Please note that all values here are machine-learned estimates of the indicated method's results, not actual calculations or measurements. Some random noise has been added.

In the surrogate r2SCAN description of Pd(001) in contact with lithiophosphate-type Li3PO4(010) across an interface containing 1 ML of C (remark: not checked against measurements), the work of separation is about 0.24 J/m².
Q: What is the surrogate HSE06 pair binding energy for Se occupying one O site as a nearest neighbour of a single Nb interstitial in tetragonal SrTiO3 (remark: all defects neutral)? A: about 0.8 eV.
For the 1NN complex of an interstitial Mo atom with the As_Zr substitutional defect in ZrO2 (P21/c), we find the surrogate HSE06 association energy (energy released on pairing, with all species neutral) to be 2.83 eV.
For reference, the surrogate r2SCAN segregation energy (minimum dopant energy over interface sites minus its energy within the semiconductor) for the NiGe (MnP type)/Si(110) interface with As occupying one Si site (remark: an idealized interface) is -0.60 eV.
